Estimated by a model fitted to DFT

Calculations on gadolinium antimonide (100) [Fm-3m] deposited on lanthanum oxysulfide (01-11) [P-3m1] with ML-r²SCAN+rVV10 (remark: this method failed a lab check: work of separation) yield a work of separation of 0.96 J/m². Calculations on bismuth phosphate (10-10) [P3_121] deposited on terbium arsenate (100) [I4_1/amd] with ML-r²SCAN+rVV10 yield a work of separation of 1.02 J/m².